- F-43m InP(100) on P4/nmm CaHI(001), fit 2: ML-r2SCAN+rVV10 (remark: this method failed a lab check) work of separation per unit area 0.25 J m-2
- Hf2S(0001)/WN(0001), lattice match 2: ML-r2SCAN+rVV10 (remark: this method failed a lab check) work of separation per unit area 5.97 J m-2
- Sn(100)/CuGaSe2(110): ML-r2SCAN+rVV10 (remark: this method failed a lab check) work of separation per unit area 0.56 J m-2
- Cu2ZnGeTe4(001)/InSb(100): ML-r2SCAN+rVV10 (remark: this method failed a lab check) work of separation per unit area 1.16 J m-2
- YPt3(100)/Ag2ZnHfS4(001) [I-4]: ML-r2SCAN+rVV10 (remark: this method failed a lab check) work of separation per unit area 2.14 J m-2
- MnS(100)/RbSmSe2(0001): ML-r2SCAN+rVV10 (remark: this method failed a lab check) work of separation per unit area 0.16 J m-2
- BaS(100)/Ba2HfS4(001): ML-r2SCAN+rVV10 (remark: this method failed a lab check) work of separation per unit area 0.57 J m-2
- MgWO4(010)/cubic CdSe(110): ML-r2SCAN+rVV10 (remark: this method failed a lab check) work of separation per unit area 0.32 J m-2
- Pm-3m PbTiO3(100) on P-3m1 CaMg2Bi2(0001): ML-r2SCAN+rVV10 (remark: this method failed a lab check) work of separation per unit area 1.36 J m-2
- TaB2(10-11)/Al4C3(0001): ML-r2SCAN+rVV10 (remark: this method failed a lab check) work of separation per unit area 1.27 J m-2
- NbC(100)/CaMg2Bi2(0001): ML-r2SCAN+rVV10 (remark: this method failed a lab check) work of separation per unit area 0.94 J m-2
- Fm-3m Cu(111) on P42/mnm TiO2(100): ML-r2SCAN+rVV10 (remark: this method failed a lab check) work of separation per unit area 0.79 J m-2
- Pm-3m SrTl(110) on P-4m2 Si3Ge(112) [diamond structure (110)]: ML-r2SCAN+rVV10 (remark: this method failed a lab check) work of separation per unit area 1.87 J m-2
- GaSb(110)/B6P(10-11): ML-r2SCAN+rVV10 (remark: this method failed a lab check) work of separation per unit area 1.92 J m-2
- Ca3SnO(110)/SnSb2Te4(0001): ML-r2SCAN+rVV10 (remark: this method failed a lab check) work of separation per unit area 0.81 J m-2
- RbHoS2(0001)/RbCl(100): ML-r2SCAN+rVV10 (remark: this method failed a lab check) work of separation per unit area 0.26 J m-2